Machine-learning estimates, not calculations

At the ML-HSE06 level, the W_Al-V_Al pair in θ-Al2O3 (remark: shallow levels aren't counted) shows a thermodynamic +1/0 level above the valence band of 1.47 eV. At the surrogate HSE06 level, Ni at a site normally held by Hf paired with a single La atom replacing Hf at nearest-neighbour distance in monoclinic HfO2 [P21/c] (remark: shallow levels aren't counted) shows a transition level above valence band (-3/-4) of 5.4 eV. At the ML-HSE06 level, an Y atom occupying a Ga site beside Ta replacing a Ga atom in wurtzite GaN [P63mc] (remark: shallow levels aren't counted) shows a thermodynamic +1/0 level above the valence band of 2.96 eV. According to surrogate HSE06, the Hf-on-Si substitution adjacent to a single S atom replacing O in α-quartz SiO2 (remark: shallow levels aren't counted) has an energy of the 0/-2 transition above the valence band top of 7.26 eV.